{"compound": "a-Co60P11B19Ta10", "method": "ML-r2SCAN", "remark": "a learned potential made the glass; the modulus is about 15% above a fully relaxed glass's", "Young's modulus [GPa]": 194}
{"compound": "non-crystalline 70.6La2O3-12.8P2O5-16.5HfO2 (mol%)", "method": "ML-r²SCAN+rVV10", "remark": "a learned potential made the glass", "Young's modulus [GPa]": 79}
{"compound": "a-Fe51B25Co15P9", "method": "ML-r2SCAN", "remark": "a learned potential made the glass; the modulus is about 15% above a fully relaxed glass's", "Young's modulus [GPa]": 187}
{"compound": "non-crystalline Si75Y25", "method": "ML-r2SCAN", "remark": "a learned potential made the glass; the modulus is about 15% above a fully relaxed glass's", "Young's modulus [GPa]": 87}
{"compound": "non-crystalline C36H46Si18 (density 2.106 g/cm³)", "method": "ML-r²SCAN+rVV10", "remark": "a learned potential made the glass", "Young's modulus [GPa]": 131}
{"compound": "non-crystalline 78.4Al2O3-17.6La2O3-3.9SiO2 (mol%)", "method": "ML-r²SCAN+rVV10", "remark": "a learned potential made the glass", "Young's modulus [GPa]": 123}
{"compound": "non-crystalline 85.1HfO2-12.3SiO2-2.6Al2O3 (mol%)", "method": "ML-r²SCAN+rVV10", "remark": "a learned potential made the glass", "Young's modulus [GPa]": 140}
{"compound": "non-crystalline 87SiO2-8.5K2O-4.5B2O3 (mol%)", "method": "ML-r²SCAN+rVV10", "remark": "a learned potential made the glass", "Young's modulus [GPa]": 47}
{"compound": "non-crystalline Si68H20N12 (density 2.336 g/cm³)", "method": "ML-r²SCAN+rVV10", "remark": "a learned potential made the glass", "Young's modulus [GPa]": 108}
{"compound": "non-crystalline 73.5SiO2-22.4ZrO2-2B2O3-2BaO (mol%)", "method": "ML-r²SCAN+rVV10", "remark": "a learned potential made the glass", "Young's modulus [GPa]": 64}
{"compound": "non-crystalline Si0.62Y0.15Nb0.14Mg0.09O1.27N0.423", "method": "ML-r²SCAN+rVV10", "remark": "a learned potential made the glass", "Young's modulus [GPa]": 111}
{"compound": "amorphous C91Si9 at 3.115 g/cm³", "method": "ML-r²SCAN+rVV10", "remark": "a learned potential made the glass", "Young's modulus [GPa]": 577}
{"compound": "non-crystalline 50.3SiO2-22.7B2O3-27MgO (mol%)", "method": "ML-r²SCAN+rVV10", "remark": "a learned potential made the glass", "Young's modulus [GPa]": 59}
{"compound": "amorphous Si23As11Ti66", "method": "ML-r²SCAN+rVV10", "remark": "a learned potential made the glass", "Young's modulus [GPa]": 147}
{"compound": "non-crystalline 32.8In2O3-23.4Ga2O3-43.8SnO2 (mol%)", "method": "ML-r²SCAN+rVV10", "remark": "a learned potential made the glass", "Young's modulus [GPa]": 117}
{"compound": "non-crystalline 52.3In2O3-34.6Ga2O3-13.1HfO2 (mol%)", "method": "ML-r²SCAN+rVV10", "remark": "a learned potential made the glass", "Young's modulus [GPa]": 114}
{"compound": "non-crystalline 50SnO2-15In2O3-25PbO-10Al2O3 (mol%)", "method": "ML-r²SCAN+rVV10", "remark": "a learned potential made the glass", "Young's modulus [GPa]": 89}
{"compound": "a-Fe69P22Si9", "method": "ML-r2SCAN", "remark": "a learned potential made the glass; the modulus is about 15% above a fully relaxed glass's", "Young's modulus [GPa]": 156}
{"compound": "non-crystalline Ge37As31S27Te5", "method": "ML-r²SCAN+rVV10", "remark": "a learned potential made the glass", "Young's modulus [GPa]": 36}
{"compound": "non-crystalline In30Ge18Te52", "method": "ML-r²SCAN+rVV10", "remark": "a learned potential made the glass", "Young's modulus [GPa]": 29}
{"compound": "non-crystalline 46.1SnO2-26.2ZnO-23WO3-4.7In2O3 (mol%)", "method": "ML-r²SCAN+rVV10", "remark": "a learned potential made the glass", "Young's modulus [GPa]": 94}
{"compound": "non-crystalline N62Ta38 (density 2.189 g/cm³)", "method": "ML-r²SCAN+rVV10", "remark": "a learned potential made the glass", "Young's modulus [GPa]": 171}
{"compound": "a-Ni47Al39Nb7Ta7", "method": "ML-r2SCAN", "remark": "a learned potential made the glass; the modulus is about 15% above a fully relaxed glass's", "Young's modulus [GPa]": 142}
{"compound": "non-crystalline C93H7 (density 2.401 g/cm³)", "method": "ML-r²SCAN+rVV10", "remark": "a learned potential made the glass", "Young's modulus [GPa]": 326}
{"compound": "amorphous Sb32Ga16Te47Se5", "method": "ML-r²SCAN+rVV10", "remark": "a learned potential made the glass", "Young's modulus [GPa]": 24}
{"compound": "amorphous In75Sn17Zn8 oxide", "method": "ML-r²SCAN+rVV10", "remark": "a learned potential made the glass", "Young's modulus [GPa]": 111}
{"compound": "amorphous Zn48Ge22Al16P14 oxide", "method": "ML-r²SCAN+rVV10", "remark": "a learned potential made the glass", "Young's modulus [GPa]": 83}
{"compound": "non-crystalline 61ZnO-26SiO2-13MgO (mol%)", "method": "ML-r²SCAN+rVV10", "remark": "a learned potential made the glass", "Young's modulus [GPa]": 88}
{"compound": "a-Zr58Al23B13Si6", "method": "ML-r2SCAN", "remark": "a learned potential made the glass; the modulus is about 15% above a fully relaxed glass's", "Young's modulus [GPa]": 111}
{"compound": "non-crystalline Ta60B25Si15", "method": "ML-r2SCAN", "remark": "a learned potential made the glass; the modulus is about 15% above a fully relaxed glass's", "Young's modulus [GPa]": 236}
{"compound": "non-crystalline Si0.83Ba0.1Al0.07O0.493N0.915", "method": "ML-r²SCAN+rVV10", "remark": "a learned potential made the glass", "Young's modulus [GPa]": 151}
{"compound": "a-Ti55Fe23Al16Si6", "method": "ML-r2SCAN", "remark": "a learned potential made the glass; the modulus is about 15% above a fully relaxed glass's", "Young's modulus [GPa]": 116}